# Surrogate-model predictions for possibly hypothetical materials (not simulated directly)

In0.125Ga0.875As0.25Sb0.75/In0.4375Al0.5625As0.75Sb0.25 on GaSb(001) was studied in ML-HSE06 + spin-orbit coupling (remark: this method failed a lab check), where its CBO (In₀.₄₃₇₅Al₀.₅₆₂₅As₀.₇₅Sb₀.₂₅ − In₀.₁₂₅Ga₀.₈₇₅As₀.₂₅Sb₀.₇₅) equals 0.2 eV.